Properties predicted by machine learning for real and hypothetical materials

With ML-r2SCAN, of the electrons alone, at long wavelengths, we obtain for rhombohedral CaMgPb₂S₄ (R3̄m) a n of 2.76.
With ML-r2SCAN and r2SCAN+rVV10, we obtain for cubic sodium iodide (Pm3̄m) a n of 1.90.
Calculations on monoclinic CuAlO(VO₄) (P2₁/c) with ML-r2SCAN and HSE06 yield a n of 1.90.
With ML-r2SCAN, of the electrons alone, at long wavelengths, we obtain for orthorhombic ScGa₁₆Sb₁₇ (Cmc2₁) a n of 3.85.
With ML-hybrid DFT (HSE06), we obtain for orthorhombic Sr₄CoSbO₈ (Cmmm) a n of 1.98.
With ML-hybrid DFT (HSE06), we obtain for orthorhombic In₃AlF₆ (Fmmm) a n of 2.12.
With ML-HSE06, on the structure from r2SCAN+U, of the electrons alone, at long wavelengths, we obtain for Co2VO3 (Immm) a n of 2.45.
Calculations on monoclinic IrSi₃Sb₃ (P2₁) with ML-DFT (r2SCAN) yield a n of 4.54.
With ML-DFT (r2SCAN), we obtain for orthorhombic Ca₂Zn₄Cu₄GeO₁₀ (Pmmm) a n of 2.21.
Calculations on cubic Hg₃CdS₄ (P4̄3m) with ML-DFT (r2SCAN) yield a n of 2.96.
Calculations on orthorhombic Cu₂FeGeS₄ (Pmn2₁) with ML-r2SCAN and r2SCAN+rVV10 yield a n of 3.03.
Calculations on monoclinic AlHfO₂(BO₃) (Cc) with ML-DFT (r2SCAN) yield a n of 1.85.
With ML-r2SCAN, of the electrons alone, at long wavelengths, we obtain for triclinic Y₃TiAl₇Te₆S₁₀ (P1) a n of 2.44.
Calculations on rhombohedral MgCdS₂ (R3m) with ML-r2SCAN and r2SCAN+rVV10 yield a n of 2.14.
With ML-DFT (r2SCAN), we obtain for tetragonal beryllium nitride (P4̄2₁m) a n of 2.15.
Calculations on monoclinic Ba₄Rh₃O₉ (P2/m) with ML-r2SCAN0, of the electrons alone, at long wavelengths yield a n of 2.45.
Calculations on orthorhombic BeIn₂O₄ (Pnma) with ML-r2SCAN, of the electrons alone, at long wavelengths yield a n of 2.00.
Calculations on orthorhombic BaLaAuS₂Se (Cmcm) with ML-hybrid DFT (HSE06) yield a n of 2.50.
Calculations on triclinic magnesium pyrosulfate (P1̄) with ML-DFT (r2SCAN) yield a n of 1.486.
With ML-hybrid DFT (HSE06), we obtain for monoclinic Y₂(TiN₂)₃ (C2/m) a n of 3.10.
With ML-r2SCANh, of the electrons alone, at long wavelengths, we obtain for monoclinic ZnSc₂SnN₄ (Pc) a n of 2.42.
Calculations on monoclinic CaGa₂Si₂O₈ (P2₁) with ML-hybrid DFT (HSE06) yield a n of 1.613.
With ML-hybrid DFT (HSE06), we obtain for monoclinic potassium monophosphide (P2₁/c) a n of 2.29.
Calculations on orthorhombic Y₃InS₆ (Pnnm) with ML-hybrid DFT (HSE06) yield a n of 2.62.